Machine-learning estimates, not calculations

ML-predicted HSE06 run on monoclinic HfO2 in P21/c, Re atom occupying a Hf site beside Lu at a Hf site (remark: shallow levels aren't counted) finished: +1/0 level relative to the VBM = 2.79 eV
estimated HSE06 run on α-quartz SiO2 in P3221, Ga_Si-Sc_Si complex (remark: shallow levels aren't counted) finished: thermodynamic charge transition level (0/-1) from the valence band = 1.52 eV
ML-HSE06 run on theta-Al2O3, W at an Al site beside a Ti atom occupying an Al site (remark: shallow levels aren't counted) finished: transition level for +2/+1 relative to the VBM = 3.07 eV